Estimates, from a fitted model

# ML-estimated Vickers hardness H_V [HV]; ML-estimated enthalpy of formation [eV/atom]
Au0.77Rh0.23: 150, 0.07
FePSn: 691, -0.29
cubic CoTaHf (Im-3m): 900, -0.29
NaYb3Ga5HO13: 1100, -2.68
orthorhombic YRhGe (Pnma): 612, -1.01
orthorhombic ErFeTe4 (Pbam): 200, -0.68
Bi1.2Sb0.8Pt: 555, -0.41
Co1.3Mn0.7FeGe: 661, -0.26
GaSb2Br5Cl6: 80, -0.86
Mn2.15Ir4.95Rh0.05B2: 675, -0.35
Ru3Sn4: 535, -0.19
cubic Zr0.7Nb0.3C (Fm-3m): 2900, -0.99
Ni2Al: 560, -0.49
Y3Hf2Ga6Pd4: 490, -0.81
Hf3SiC2: 647, -0.99
Pt0.96Au0.04: 100, 0.04
PrOsIn: 450, -0.32
BaSrDyGdErNi5: 280, -0.29
GdRh3Si: 566, -0.90
As2CSn: 370, 0.27
P63/mmc Ti2Al0.26Sn0.74C: 410, -0.78
Ta0.84Nb0.16C: 1900, -0.74
SbSe: 110, -0.23
Sc2PPt5B: 629, -0.98